# Learned estimates of DFT results for real and hypothetical materials

| Formula | Theory | Result |
|---|---|---|
| cubic InP(111)B with a hexagonal MoTe₂(0001) overlayer | ML-r2SCAN+rVV10 with HSE06 band edges | valence band step from InP to MoTe₂ -0.37 eV |
| rhombohedral ZrCl₂(0001) with a cubic BaO(100) overlayer, coincidence cell 2 | ML-r2SCAN+rVV10 with HSE06 band edges | valence band step from ZrCl₂ to BaO -0.01 eV |